Estimates, from a fitted model

For each compound: ML-estimated modulus of elasticity [GPa]; ML-estimated point of fusion [kelvin]; ML-estimated atomic volume [Å³]; ML-estimated heat conductivity [W/(m K)]
CdP = 79 1019 21 2.3
CFe2Mg = 178 1507 11.2 10
Er0.667Yb0.667La0.0267Lu0.6403Si2O7 = 191 2185 12.6 4.1
Zr2MoB4 = 442 2791 11.1 44
Ta3.3Si0.7 = 278 2642 17.0 13
TbS0.02Te0.98 = 65 2157 29 12
ZrHf4FeN4 = 328 2686 12.7 14
Ta0.33Fe0.268Al0.067Ga0.335 (P63/mmc, hexagonal) = 240 1628 14.5 6.5
HfNbTaVZrC5 (Fm-3m, cubic) = 452 3073 11.5 14
TiV4B5 = 504 2944 9.5 59
YbC0.388O0.582 = 146 2123 14.8 3.5
NaVCoO4 (Pnma, orthorhombic) = 104 1329 11.9 2.6
LaCr0.7V0.3Sb3 = 81 1311 25 5.2
Zr2B2H7AuC6 = 60 993 10.5 5.0
Al4Co9 = 197 1552 11.7 33
Ta0.99V0.01Ga0.98 = 219 1802 16.2 17